Machine-learning estimates, not calculations

- I4/mmm Pt2Si(100) on Fm-3m NaF(100): ML-predicted r²SCAN+rVV10 (remark: this method failed a lab check: work of separation) work of separation 0.41 J/m²
- C15 PrMg2(110) covered by perovskite Ti3AlC(100): ML-predicted r²SCAN+rVV10 work of separation 2.33 J/m²
- R-3m RbHoS2(0001) on Fm-3m Rb2TeCl6(111): ML-predicted r²SCAN+rVV10 work of separation 0.24 J/m²
- SiO2(100) [P4_12_12] covered by tetragonal Fe2B(101): ML-predicted r²SCAN+rVV10 (remark: this method failed a lab check: work of separation) work of separation 2.3 J/m²
- hexagonal Ru(0001) covered by α-V3S(100): ML-predicted r²SCAN+rVV10 work of separation 4.34 J/m²
- cubic SrF2(110) covered by tetragonal MoSi2(001): ML-predicted r²SCAN+rVV10 (remark: this method failed a lab check: work of separation) work of separation 0.56 J/m²
- orthorhombic BeSiN2(100) covered by tetragonal ZnF2(101): ML-predicted r²SCAN+rVV10 work of separation 2.76 J/m²
- Fm-3m Au(111) on Pm-3n Mo3Ga(100): ML-predicted r²SCAN+rVV10 work of separation 3.3 J/m²